terbium orthophosphate (No. 141), F(O) center by ML-HSE06 (remark: further charges may be stable; 4f levels left out) -> (0/+1) level relative to the valence band maximum 4.85 eV
AlCa4Ga7S16 (No. 212) by ML-PBEsol -> shear modulus 21.7 GPa
Al with Ba in solid solution (550 K) by ML-r²SCAN -> grain boundary segregation free energy -2.25 eV
YAgS2 (Imma), S migration by the vacancy mechanism, charge: -2, path: the easiest by ML-HSE06 on a learned potential's paths -> activation barrier for hopping 0.96 eV
In0.125Ga0.875As/In0.75Al0.25As0.0625P0.9375 on Al0.5Ga0.5As(001) by ML-HSE06+SOC (remark: this method failed a lab check) -> ΔEv (first layer relative to the second layer) 0.52 eV
perovskite GdScO3(100) deposited on orthorhombic Ba5Sb4(001) by ML-r²SCAN+rVV10 with HSE06 band edges (remark: 4f levels left out) -> ΔEv (film relative to the substrate) -3.66 eV
B3Gd2O9Rb3 (No. 38) by ML-r²SCAN -> conduction-band effective mass 0.85 m0
(111) AgAuN2Zr4 surface (No. 38) by ML-r²SCAN -> surface energy per unit area 1.62 J/m^2
Al2F9Sc (No. 164), V(F) center by ML-HSE06 (remark: further charges may be stable) -> acceptor ionization energy (-1/0) 8.14 eV
I4/mcm Hf2Si(211) on P63/mmc CaIn2P2(0001) by ML-r²SCAN+rVV10 (remark: this method failed a lab check) -> work per unit area to separate the interface into two free surfaces 2.35 J/m^2
junction between Ga0.25In0.75As and GaSb0.5625As0.4375, strained to InP (001) by ML-HSE06+SOC (remark: this method failed a lab check) -> ΔEv (first layer relative to the second layer) -0.36 eV
MnNSe2Ta (No. 129) by ML-r²SCAN -> predicted band gap 0.00 eV
CsGaO4Si (No. 173) by ML-r²SCAN, quasi-harmonic to first order -> αV/3 at 300 K (r2SCAN) 7.5 ×10⁻⁶ K⁻¹
film of C15 YPt2(100) on hexagonal AlN(11-20) by ML-r²SCAN+rVV10 with HSE06 band edges (remark: this method failed a lab check) -> Schottky barrier to the conduction band 3.00 eV
amorphous Hf79Zr9Mg8Si4 oxynitride with 11% N by ML-r²SCAN with HSE06's shift (remark: a learned potential made the glass; this method failed a lab check) -> predicted Tauc bandgap Eg 4.33 eV
Ni in Ru at 750 K by ML-r²SCAN -> grain boundary segregation free energy -0.38 eV